Estimates, from a fitted model

For each compound: ML-estimated band gap [electron volts]; ML-estimated compression modulus [GPa]; ML-estimated thermal conductivity [W/m·K]
SnH5CI2.44Br0.56N2 is 1.71, 10.1, 1.08
BaLiAlO3 is 6.25, 91, 2.45
Ba0.75Zn0.25Ga2Te4 is 1.33, 25.5, 0.79
GaEu2ClO4 is 2.65, 101, 4.32
TlBiSe0.7Te2.3 is 0.29, 33.5, 0.453
B2Ba2S5 is 3.49, 31.4, 1.25
CsCdI3 is 3.25, 13.7, 0.335
KMg4As3 is 1.44, 33.9, 3.23
Al0.64Ga0.36N is 4.83, 204, 31.8
Na3NbSe4 is 2.40, 22.0, 0.87
K4Ba3In5Ga3S17 is 3.13, 29.6, 0.86
Rb3B6SClO9 is 5.98, 53, 1.89
NbCu3Se0.69S3.31 is 2.43, 44.7, 2.87
Cu0.05Zr0.04Hf0.96Se2 is 1.11, 38.1, 3.56
Nb2Tl3Ag0.01Cu0.99Se12 is 0.83, 27.5, 0.69
Pd0.02B0.98Sb is 1.36, 108, 156
Fe4Mg4V2W2O19 is 1.57, 145, 2.65
ordered K0.25Li2.75PO4 is 7.82, 62, 2.41
Ba0.95Mg0.05TiSe3 is 0.14, 49.3, 0.339
SrReF9 is 3.56, 25.1, 0.99
Ba2P0.9Sb1.1Se5 is 1.65, 28.9, 0.53
Ba2CaSe3 is 3.47, 43.1, 2.95
Co0.776Mg0.194Fe1.98O4 is 1.79, 180, 7.2
Sr3CaS4Cl is 3.71, 48.7, 1.76
In2S1.2Te1.8 is 1.46, 24.5, 1.00
Pb0.55Sr0.45S is 1.90, 50.0, 1.22
K3Ga3Ge6.94Sn0.06S20 is 3.18, 26.8, 1.13
Sr2Br2O is 4.96, 36.6, 1.55
Tb4Ti(SO)4 is 0.97, 101, 1.69
KAg2PSe0.24S3.76 is 2.84, 40.3, 0.391
BaY2Mn3S2O8 is 2.48, 96, 2.18
Ce4Cd9CuSb11 is 0.29, 54, 1.15